According to ML-HSE06 with spin–orbit coupling, the Al0.8125Ga0.1875Sb/MgS0.375Te0.625 heterojunction on a (001) ZnTe substrate (remark: this method failed a lab check) has a conduction-band edge of the second layer above that of the first layer of 0.0 eV.
At the ML-r2SCAN+rVV10 level, Cu(111) on YSi(111) (CrB structure) (remark: this method failed a lab check) shows a work of separation W_sep of 2.5 J/m².